| Formula | Theory | Remark | Interface separation energy [J m-2] |
|---|---|---|---|
| RuAl(110)/NiSi$_{2}$(111) (fluorite type) | ML-r²SCAN+rVV10 | this method failed a lab check | 3.46 |
| NiAl(110)/LaInO$_{3}$(100) (orthorhombic perovskite type) | ML-r²SCAN+rVV10 | this method failed a lab check | 1.80 |